## Ni₈Y₁₅As₇P₂ [Amm2], (210) surface
ML-r²SCAN results
workfunction: 3.3 eV

## GaAgSc₂ [Fm-3m]
ML-r²SCAN results
plasma frequency ω_p: 3.4 eV